Machine-learning estimates, not calculations

With ML-estimated r²SCAN+rVV10, we obtain for P4bm Ba2TiSi2O8(100) on P63/mmc BN(0001) an ideal work of separation (W_sep) of 0.38 J m-2.